Surrogate-model predictions for known or invented materials (not first-principles results)

We ran ML-r²SCAN on Hf2ZrFe2Cu2As4 (space group Pm) and found that its bandgap calculated with spin–orbit coupling (SOC) is 0.0 eV.
We ran ML-HSE06 on C<sub>2</sub>H<sub>8</sub>Br<sub>3</sub>CdN (space group P2<sub>1</sub>/c) and found that its bandgap calculated with spin–orbit coupling (SOC) is 4.6 eV.
When MgSc<sub>2</sub>BeGe<sub>2</sub>P<sub>6</sub> (space group R3m) is calculated with ML-r2SCAN+rVV10, the bandgap calculated with spin–orbit coupling (SOC) is 0.0 eV.
When Ta<sub>8</sub>SiNi<sub>3</sub>Pt<sub>24</sub> (space group R3m) is calculated with ML-r²SCAN, the bandgap calculated with spin–orbit coupling (SOC) is 0.0 eV.
We ran ML-HSE06 on zinc molybdate (ZnMoO<sub>4</sub>) (space group Pnma) and found that its bandgap calculated with spin–orbit coupling (SOC) is 5.0 eV.
We ran ML-HSE06 on Na<sub>3</sub>Li<sub>2</sub>YMg<sub>3</sub>H<sub>14</sub> (space group P-43m) and found that its bandgap calculated with spin–orbit coupling (SOC) is 4.3 eV.
We ran ML-HSE06 on Nb2TeS3 (space group P63/mmc) and found that its bandgap calculated with spin–orbit coupling (SOC) is 0.0 eV.
When C<sub>16</sub>H<sub>13</sub>TaO<sub>2</sub>S (space group P-1) is calculated with ML-HSE06, the bandgap calculated with spin–orbit coupling (SOC) is 3.0 eV.
When N18H48Si4S (space group R3) is calculated with ML-HSE06, the bandgap calculated with spin–orbit coupling (SOC) is 5.1 eV.
We ran ML-r2SCAN+rVV10 on ordered Zn<sub>0.75</sub>Hg<sub>0.25</sub>I<sub>2</sub> (space group R-3m) and found that its bandgap calculated with spin–orbit coupling (SOC) is 1.2 eV.
When ordered SrCu<sub>3</sub>Ga<sub>0.5</sub>Al<sub>0.5</sub> (space group R-3m) is calculated with ML-r²SCAN, the bandgap calculated with spin–orbit coupling (SOC) is 0.0 eV.
We ran ML-HSE06 on RbUOBr4 (space group R-3) and found that its bandgap calculated with spin–orbit coupling (SOC) is 3.0 eV.